At the ML-DFT-r2SCAN level, the Ir1 O6 Ra2 Sr1(20-1) surface (C2/m) (from the bulk band edges) shows an ionization energy of 2.47 eV.
According to ML-DFT-HSE06, the (104) surface of LiPrTiO4 (P4/nmm) (from the bulk band edges) (remark: 4f levels left out) has an ionization energy of 6.94 eV.
According to ML-DFT-r2SCAN, the Cu2 O5 Sc2(010) surface (Pbam) (from the bulk band edges) has an ionization energy of 5.58 eV.
According to ML-DFT-r2SCAN, the benitoite-type BaSi4O9(10-12) surface (from the bulk band edges) has an ionization energy of 7.82 eV.